formula  functional  remark  interfacial work of separation [J/m2]
I41/amd TaBO4(110) on Pnma CaZrO3(010)  ML-r²SCAN+rVV10  this method failed a lab check  1.51
I4/mcm Mo2B(101) on R-3c Al2O3(0001)  ML-r²SCAN+rVV10  this method failed a lab check  1.96
Pt(111) [Fm3̄m]/KLaTe₂(0001) [R3̄m]  ML-r²SCAN+rVV10  this method failed a lab check  0.57
R3m KNO3(11-20) on Cmc21 SrBi2Ta2O9(100)  ML-r²SCAN+rVV10  this method failed a lab check  0.62
InAs(110) [F4̄3m]/ZnAl₂S₄(100) [Fd3̄m]  ML-r²SCAN+rVV10  this method failed a lab check  0.65
NiS(101̄1) [R3m]/CaAl₂Sb₂(101̄4) [R3̄m]  ML-r²SCAN+rVV10  this method failed a lab check  1.22
Sr₃V₂O₈(011̄2) [R3̄m]/C(0001) [P6₃/mmc]  ML-r²SCAN+rVV10  this method failed a lab check  0.35
SrIn₂P₂(0001) [P6₃/mmc]/Mo₂GaC(0001) [P6₃/mmc]  ML-r²SCAN+rVV10  this method failed a lab check  3.16
P-3m1 Sm2O2S(0001) on Pnma Sr2Sn(100)  ML-r²SCAN+rVV10  this method failed a lab check  0.61
Pnma GeSe(001) on Imma BaAg2(011)  ML-r²SCAN+rVV10  this method failed a lab check  1.07
Fm-3m HoTe(100) on I4/mmm KrF2(101)  ML-r²SCAN+rVV10  this method failed a lab check  5.11
AlGaAs₂(001) [P4̄m2] [zincblende (100)]/GeO₂(100) [P4₂/mnm]  ML-r²SCAN+rVV10  this method failed a lab check  0.47
AlSb(110) [F4̄3m]/InBr(010) [Cmcm]  ML-r²SCAN+rVV10  this method failed a lab check  0.41
HfH₂(101) [I4/mmm]/HfN(100) [Fm3̄m]  ML-r²SCAN+rVV10  this method failed a lab check  2.35
Ca₄Bi₂O(001) [I4/mmm]/TaP(001) [I4₁md]  ML-r²SCAN+rVV10  this method failed a lab check  2.07
MgI₂(0001) [P3̄m1]/Ag₂BaSnS₄(001) [I222]  ML-r²SCAN+rVV10  this method failed a lab check  0.19
PdTe(0001) [P6₃/mmc]/MoS₂(0001) [R3m]  ML-r²SCAN+rVV10  this method failed a lab check  0.43
Fm-3m SnTe(100) on P63/mmc Al5C3N(0001)  ML-r²SCAN+rVV10  this method failed a lab check  0.50
Nb₂O₅(100) [C2/c]/SrPd₂(111) [Fd3̄m]  ML-r²SCAN+rVV10  this method failed a lab check  1.82
ZnSnAs₂(110) [I4̄2d]/LaCuOS(101) [P4/nmm], coincidence cell 2  ML-r²SCAN+rVV10  this method failed a lab check  0.75
LaOS(201) [Cmce]/CaZn₂P₂(101̄1) [P3̄m1]  ML-r²SCAN+rVV10  this method failed a lab check  0.83
AuZn(100) [Pm3̄m]/Nb₃Te₄(101̄0) [P6₃/m]  ML-r²SCAN+rVV10  this method failed a lab check  1.52
KF(100) [Fm3̄m]/Sr₂Sn(001) [Pnma]  ML-r²SCAN+rVV10  this method failed a lab check  0.41
P4/nmm PbClF(001) on R-3c Al2O3(0001)  ML-r²SCAN+rVV10  this method failed a lab check  0.63